formula  symmetry  system  theory  remark  result
a-Al$_{14.7}$Ti$_{12.9}$Hf$_{8.2}$O$_{64.2}$  -  -  ML-r²SCAN+rVV10  a learned potential made the glass  elastic modulus 143 GPa
WNi3Cu2  Amm2  -  ML-r2SCAN  -  plasma frequency 3.78 eV
In$_x$Ga$_{1-x}$N (x = 0.375)/Mg$_{0.375}$Cd$_{0.125}$Zn$_{0.5}$O, strained to In$_{0.25}$Al$_{0.75}$N (0001)  -  -  ML-HSE06 + SOC  this method failed a lab check  barrier height for electrons going from the first layer to the second layer 0.75 eV
Ba$_7$SrPbSi$_{12}$O$_{15}$(CN$_2$)$_6$N$_8$  P1  -  ML-PBE0  without LO-TO splitting  top zone-centre optical mode 2347 cm⁻¹
amorphous SiO$_2$/HfO$_2$ gate stack with 75% Y–25% Tm oxide dipole layer  -  -  ML-r2SCAN  a learned potential made the glass; this method failed a lab check; the HfO2 is largely crystalline  change in threshold voltage -0.350 V
Ga3AlP4  P-43m  Al migration by the interstitial mechanism, charge: 3, path: the easiest  ML-HSE06 on a learned potential's paths  -  activation energy for migration 1.31 eV
amorphous SiO$_2$/HfO$_2$ gate stack with 75% Tc–25% U oxide dipole layer  -  -  ML-r2SCAN  a learned potential made the glass; this method failed a lab check; the HfO2 is largely crystalline  change in threshold voltage -0.212 V
SnPdAg  Pbcm  -  ML-r2SCAN  -  predicted E$_{gap}$ 0.00 eV
BaLa$_2$Y$_3$Al$_3$  Cmcm  -  ML-r2SCAN  -  rigidity modulus 22.7 GPa
amorphous Sr$_{0.8}$In$_{0.2}$O$_{1.1}$/GaN  -  -  ML-r²SCAN with hybrid band edges  a learned potential made the glass; this method failed a lab check  barrier height for electrons going from the semiconductor to the insulator 0.47 eV
interface between crystalline Ti$_3$CaN$_4$ and amorphous ZrO$_2$, with 4.5 O/nm² at the interface  -  -  ML-r2SCAN  a learned potential made the glass; this method failed a lab check  EWF 4.25 eV
HfSi on an InAs(110) substrate  -  -  ML-r2SCAN  -  interfacial energy σ 0.87 J m-2